ML estimates for real and hypothetical materials (not calculations).

Crystal  Symmetry  System  Theory  Remark  Result
LaSc on amorphous Al2O3  -  -  ML-r2SCAN  a learned potential made the glass  work of separation with slabs frozen at the interface geometry 3.60 J/m2
film of Mo5Ge3(100) on In4Se3(100)  -  -  ML-r2SCAN+rVV10 with HSE06 band edges  this method failed a lab check  electron Schottky barrier 0.09 eV
FrNp4As4Br17O8  P6/mmm, hexagonal  -  ML-HSE06  -  predicted band gap 2.84 eV
Li6Au3Tl  P2_1/m, monoclinic  V_Tl migration, path: the easiest  ML-r2SCAN on a learned potential's paths  -  migration energy barrier 1.02 eV